Predictions of a model fitted to DFT for possibly hypothetical materials.

ML-r2SCAN meta-GGA run on Li4ScSbO6 (C2) finished: electron band mass = 0.69 m_0
ML-HSE06 hybrid DFT run on ordered Ge0.25Si0.75O2 (P3221), oxygen self-interstitial (remark: further charges may be stable) finished: (0/-) CTL above the VBM = 3.85 eV
ML-r2SCAN+rVV10 with HSE06 band edges run on NaLuS2(0001) grown on SrTiO3(100) finished: VBO (NaLuS2 − SrTiO3) = 1.86 eV
ML-r2SCAN meta-GGA run on TiCo4Si6 (P4/mmm) finished: formation energy = -0.45 eV/atom
ML-r2SCAN meta-GGA run on Mg2TiSnO6 (R3), at 300 K finished: lattice contribution to thermal conductivity in the isotopically pure limit = 10.0 W/m-K
ML-r2SCAN+rVV10 and HSE06 run on FrAs2S4 (P-1) finished: optical dielectric constant = 5.71
ML-r2SCAN meta-GGA run on Sb3Ca on amorphous HfO2 (remark: a learned potential made the glass) finished: work of separation W_sep without relaxation = 1.55 J/m^2
ML-r2SCAN+rVV10 run on a-Ta–Zn–B–O (14.1 at.% Ta, 13.7 at.% Zn, 9.3 at.% B and 62.9 at.% O) (remark: a learned potential made the glass) finished: energy of formation = -2.50 eV/atom